Estimates, from a fitted model

# ML-estimated highest optical phonon frequency [cm⁻¹]
SrHf(FeO3)2, 735
HfGeS4, 428
Ta2.66Pb1.34, 190
Dy3PbN, 355
P0.6As0.4, 424
HfMnCl6, 355
BaZr0.94Fe0.06O3, 610
RbSeC0.92Hf0.08N, 2026
AgBrOF4, 759
AuH5O2I4, 2346
NaAg5Te3 (P4_2/mnm), 186
Mn0.97Fe0.03F2 (P4_2/mnm), 486
Na6CdCl8, 229
Ir0.67S1.9O0.1, 531
SrSnC3O9, 1585
Mg2As0.59P1.41O7, 1211